Estimates, from a fitted model

Columns: ML-estimated lattice constant c [nm]; ML-estimated shear modulus [GPa]
CoFe6Ge6 (#191) 0.61, 73
Cl6RbTa (#148) 1.44, 5.6
DyGe2H3O7 (#193) 0.95, 34.9
Fe1.75Pd0.25P (#189) 0.377, 72
BiFSe2Sr (#129) 1.36, 23.2
Te1.85Se0.15Pd (#164) 0.75, 24.8
CuKORe (#129) 1.05, 28.1
RbZn0.99Pd0.01Cl3 (#194) 0.76, 7.1
K4Cd0.03Hg0.97P2 (#166) 3.07, 8.4
BCsS2 (#167) 0.95, 5.4
Ca0.25Ba0.75Co1.588Ni0.302As2 (#139) 1.24, 41.4
Ta5P4Pd4 (I4/m) 0.364, 80
Ge2Li3O13Ta3 (#189) 0.69, 58
Ni5HgAs (P4/mmm) 0.69, 56
Al2NiOsZr2 (#160) 0.56, 69
NdOSbSr (#129) 1.43, 32.5